Machine-learning estimates, not calculations

Formula  Space group  Case  Functional  Remark  Result
2H-molybdenum disulphide  P6₃/mmc  F–Re defect pair (F_{S}–Re_{Mo})  estimated HSE06  shallow levels aren't counted  E_CBM - E(+1/0) 0.91 eV
monoclinic zirconium dioxide  -  Li–Ni defect pair (Li_{Zr}–Ni_{Zr})  surrogate HSE06  shallow levels aren't counted  E_CBM - E(-1/-2) 3.5 eV
c-boron nitride  -  La–Na defect pair (La_{B}–Naᵢ)  ML-estimated HSE06  shallow levels aren't counted  E_CBM - E(+2/+1) 5.5 eV
CaF2  Fm-3m  Sc on Ca's site next to Se on F's site  ML-predicted HSE06  shallow levels aren't counted  E_CBM - E(+1/0) 5.88 eV
2H-tungsten diselenide  -  Na–O defect pair (Na_{W}–O_{Se})  ML-HSE06  shallow levels aren't counted  E_CBM - E(0/-1) 1.15 eV
HfZrO4  Pc  Mg on Zr's site next to interstitial O, an ordered alloy  surrogate HSE06  shallow levels aren't counted  E_CBM - E(-2/-4) 2.96 eV
silicon  -  Ag–Pt defect pair (Ag_{Si}–Pt_{Si})  ML-predicted HSE06  shallow levels aren't counted  E_CBM - E(0/-1) 0.52 eV
HfO2  Pca21  Be on Hf's site next to La on Hf's site  ML-predicted HSE06  shallow levels aren't counted  E_CBM - E(-1/-3) 4.11 eV
tetragonal rutile tin dioxide  -  Ge–Li defect pair (Ge_{Sn}–Li_{Sn})  estimated HSE06  shallow levels aren't counted  E_CBM - E(0/-1) 1.82 eV
wurtzite GaN  P63mc  Cd on Ga's site next to Hf on Ga's site  ML-HSE06  shallow levels aren't counted  E_CBM - E(+1/0) 3.13 eV
gallium arsenide  -  La–Ni defect pair (La_{Ga}–Ni_{Ga})  ML-predicted HSE06  shallow levels aren't counted  E_CBM - E(0/-1) 1.13 eV
zinc-blende SiGe  F4̄3m  Nb–Sn defect pair (Nb_{Ge}–Sn_{Si}), ordered alloy  surrogate HSE06  shallow levels aren't counted  E_CBM - E(0/-1) 0.01 eV